{"compound": "Mn5GaCuP3", "space_group": "P4/mmm, #123", "method": "ML-r2SCAN", "estimated E_g [eV]": 0.00}
{"compound": "Ca2IrGa2", "space_group": "P6/mmm, #191", "method": "ML-r2SCAN", "estimated E_g [eV]": 0.00}